Compound & Symmetry & Method & Predicted energy band gap [eV] \\
\hline
YTiO3 & Pnma & ML-HSE06 & 2.02 \\
AuInMgTe$_{3}$ & Cm & ML-G0W0@HSE06 with spin-orbit coupling & 0.96 \\
In$_{2}$O$_{7}$PbSb$_{2}$ & R32 & ML-HSE06 & 3.37 \\
As$_{2}$S$_{3}$Te$_{3}$TiTl$_{2}$ & Cm & ML-HSE06 & 0.75 \\
ScSe$_{3}$Ti & C2/m & ML-HSE06 & 0.94 \\
B$_{6}$Mn$_{7}$O$_{24}$P$_{3}$ & Fm-3m & ML-HSE06 & 5.14 \\
ordered In$_{1.25}$Al$_{0.75}$O$_{3}$ & P1 & ML-HSE06 & 3.55 \\
Ag$_{3}$Al$_{5}$Hg$_{3}$Se$_{2}$Te$_{9}$ & Cc & ML-HSE06 & 1.48 \\
Al$_{3}$AuLaSr & P-42m & ML-HSE06 & 0.00 \\
ordered Rb$_{2}$Si$_{0.25}$Sn$_{0.75}$HgS$_{4}$ & Pna2$_{1}$ & an ML model of an optimally tuned hybrid with spin-orbit coupling & 3.58 \\
Ni$_{2}$YZn$_{2}$ & Pbcm & ML-HSE06 & 0.00 \\
NbO$_{6}$ScSr$_{2}$ & P2$_{1}$/c & ML-DD-RSH-CAM with spin-orbit coupling & 5.86 \\
KV2NiRhS7 & P21/m & ML-HSE06 & 1.28 \\
Pt$_{2}$RhS$_{4}$ & Pc & ML-HSE06 & 0.00 \\
C$_{9}$H$_{8}$ClIOSe & P2$_{1}$ & ML-HSE06 & 3.63 \\
AuInP$_{2}$Si$_{7}$ & P3m1 & ML-HSE06 & 0.37 \\